Surrogate-model predictions

alpha-quartz SiO2 (P3221), Ca_Si-Hf_Si complex; surrogate HSE06 (remark: shallow levels aren't counted); CBM-referenced depth of ε(0/-1) 4.72 eV
zinc-blende InP, single P vacancy and Fe occupying one In site side by side; ML-estimated HSE06; binding energy (positive if they attract) (Fe_In(-1) + v_P(0) → Fe_In–v_P(-1)) 0.76 eV
zinc-blende SiGe, vacant Ge site paired with a Be atom at an interstitial site, an ordered alloy; estimated HSE06 (remark: shallow levels aren't counted); energy of the -1/-2 transition above the valence band top 0.91 eV
baddeleyite-type HfO2, vacancy of Hf next to interstitial Ni; ML-predicted HSE06; binding energy with pair and constituents neutral 5.69 eV
CuAu-I ordered InGaAs2 (P-4m2), nearest-neighbor pair of a nickel atom at an interstitial site and an extra, interstitial nickel atom, an ordered alloy; ML-estimated HSE06 (remark: shallow levels aren't counted); +1/0 thermodynamic level (from VBM) 0.12 eV
4H-SiC, Bi_C-Si_i pair; ML-predicted HSE06 (remark: shallow levels aren't counted); position of the +1/0 level above the VBM 2.4 eV
C (Fd-3m), Pd_C substitution next to a Sn_C substitution; ML-HSE06; pair binding energy (Pd_C(-1) + Sn_C(0) → Pd_C–Sn_C(-1)) 0.66 eV
Al2O3, interstitial Cr, q = +1, θ-phase; surrogate r2SCAN; activation energy for migration 0.42 eV
wurtzite GaN, V_N-Be_i pair; ML-predicted HSE06; charge-neutral pair binding energy 2.69 eV
wurtzite AlN (P63mc), substitutional Nb on the Al site and one Be atom in place of a host Al atom side by side; ML-predicted HSE06; fixed-charge binding energy (q = 0) 0.75 eV
monoclinic ZrO2, Mg on Zr's site next to a vacancy of Zr; ML-predicted HSE06; energy gain upon Mg_Zr(0) + v_Zr(0) → Mg_Zr–v_Zr(0) 1.14 eV
bulk 2H-MoS2, Te_S-Y_Mo pair; ML-predicted HSE06; binding energy in the neutral charge state 0.41 eV
wurtzite ZnO, complex of Mg in place of one Zn atom and an extra, interstitial C atom; estimated HSE06; binding energy (positive if they attract) (Mg_Zn(0) + C_i(+2) → Mg_Zn–C_i(+2)) 0.07 eV
Si-I, nearest-neighbor pair of F on the Si site and Al at a Si site; ML-predicted HSE06; stabilization energy of the pair in Al_Si(-1) + F_Si(+3) → Al_Si–F_Si(+2) 2.37 eV
zinc-blende BN, Al on B's site next to Sn on B's site; estimated HSE06; binding energy of the neutral pair -0.02 eV
bixbyite In2O3, S_O-Ni_i pair; surrogate HSE06; binding energy of the 0 complex 0.29 eV
Si3N4 (P63/m), Ti atom at an interstitial site, q = +4, β-phase; ML-r2SCAN; migration barrier 0.5 eV
Hf0.5Zr0.5O2 in hafnia's polar orthorhombic form, with Hf and Zr in alternate (001) planes, Ca_Zr-Sr_Zr complex; ML-predicted HSE06 (remark: shallow levels aren't counted); +1/0 ionization level above the VBM 0.64 eV
β-Ga2O3, Ca occupying one Ga site adjacent to As at a site normally held by O; surrogate HSE06; complex binding energy, As_O(0) + Ca_Ga(-1) → As_O–Ca_Ga(-1) -0.11 eV
cubic Sc2O3 (Ia-3), Li occupying one Sc site in the first coordination shell of one N atom in an interstitial position; ML-estimated HSE06 (remark: shallow levels aren't counted); ε(+3/+2) referenced to the valence band edge 0.42 eV
zinc-blende CdTe, vacancy of Te next to interstitial Fe; ML-predicted HSE06; energy lowering upon pairing, v_Te(+2) + Fe_i(+1) → v_Te–Fe_i(+3) -0.37 eV
rhombohedral LiTaO3, Pt_i in the +2 charge state; ML-HSE06; diffusion barrier 2.01 eV
rutile GeO2 (P42/mnm), Sr_Ge-Zn_Ge complex; ML-HSE06; binding energy (positive if they attract) (Fermi level at the valence band's top) 1.11 eV
zinc-blende ZnSe, interstitially diffusing Pt, q = +2; ML-predicted r2SCAN; migration enthalpy 0.83 eV
anatase TiO2 (I41/amd), substitutional Ca on the Ti site adjacent to Li at an interstitial site; ML-estimated HSE06; binding energy (attraction positive) for Ca_Ti(-2) + Li_i(+1) → Ca_Ti–Li_i(-1) 0.24 eV
magnesium oxide, substitutional Hf impurity at the Mg site paired with interstitial vanadium; ML-HSE06 (remark: shallow levels aren't counted); (2+/+) charge transition level above the VBM 4.86 eV
hexagonal La2O3 (P-3m1), Fe_La-P_La pair; estimated HSE06 (remark: shallow levels aren't counted); -1/-3 level, VBM-referenced 4.43 eV